Estimates only: a machine-learned model predicted what each named method would give, and no value below is a calculation or measurement. Some random noise has been added.

Within the surrogate HSE06 approximation, the pair dissociation energy (energy needed to split the neutral pair into isolated neutral defects) for the nearest-neighbour pair of the Ni_i defect and Na at a site normally held by Si in SiGe takes the value 2.4 eV.
The surrogate HSE06 number for the incremental interstitial binding energy of Si containing H at an interstitial site attached to a monovacancy with one Bi substituted in its first shell (remark: all defects neutral) is 2.4 eV.
For C on the Si sublattice in the first coordination shell of S substituting for Si in SiGe, the surrogate HSE06 neutral binding energy (referenced to the two isolated neutral defects, positive if pairing is favoured) is about 0.95 eV.
We report the surrogate HSE06 binding energy of the added interstitial for the complex formed when an extra N atom between lattice sites joins a vacancy with three Ge on neighbouring lattice sites in silicon (remark: all defects neutral) as about 3.4 eV.
At the surrogate HSE06 level, the neutral-state binding energy for the Ru interstitial with substitutional Au as its nearest neighbour in germanium is 1.08 eV.
Q: What is the surrogate HSE06 sequential binding energy (energy with which the preformed neutral cluster holds one further neutral interstitial) for Si (Fd-3m) containing one vanadium atom in an interstitial position attached to a vacancy decorated with one Se on adjacent substitutional sites? A: 2.8 eV.
Surrogate HSE06 predicts the pairwise binding energy for the first-neighbour pair formed by the Ag interstitial and the Co_i defect in germanium (remark: all defects neutral) to be 0.62 eV.
The predicted binding energy (energy released when two neutral defects form a neutral pair) for a defect pair in Ge with Cu on the Ge sublattice next to interstitial F, using surrogate HSE06, is 0.9 eV.
Within the surrogate HSE06 approximation, the binding energy (drop in energy from two distant neutral defects to one neutral pair) for Zr on the Si sublattice paired with the Au_Ge substitutional defect at nearest-neighbour distance in SiGe, ordered as zinc blende (the real alloy is random) takes the value 0.9 eV.
Our surrogate HSE06 estimate of the defect-defect binding energy for germanium containing Sn at a site normally held by Ge and the O_i defect as nearest neighbours (remark: all defects neutral) is -0.05 eV.
The value we adopt for the surrogate HSE06 pair binding energy (neutral charge states, negative if unbound) of Ge (Fd-3m) containing a single vanadium atom replacing Ge and substitutional Ta as nearest neighbours is about 1.13 eV.
The entry for the nearest-neighbour pair of an interstitial Ni atom and an extra Na atom between lattice sites in Si records the surrogate HSE06 complex binding energy (sum of the two neutral formation energies minus that of the neutral pair) as 1.2 eV.
The complex binding energy (sum of the two neutral formation energies minus that of the neutral pair) that surrogate HSE06 assigns to the N interstitial in the first coordination shell of Al occupying one Ge site in SiGe, ordered as zinc blende (the real alloy is random) is 1.6 eV.
The surrogate HSE06 number for the pairwise binding energy of Ni on the Ge sublattice immediately neighbouring Ca at a site normally held by Ge in SiGe (F-43m) (remark: all defects neutral) is about 1.22 eV.
In this work, the binding energy (separated minus paired, all defects neutral) for substitutional In on the Ge site adjacent to substitutional Al in germanium at the surrogate HSE06 level is 0.2 eV.
As for a single Zn atom replacing Si and substitutional B on the Si site in adjacent positions in the Si lattice, the pair binding energy (neutral charge states, negative if unbound) with surrogate HSE06 comes out at about 0.33 eV.
In the case of one C atom in an interstitial position trapped by a dopant-vacancy complex of composition BiV in silicon (remark: all defects neutral), the stepwise interstitial binding energy from surrogate HSE06 is 4.7 eV.
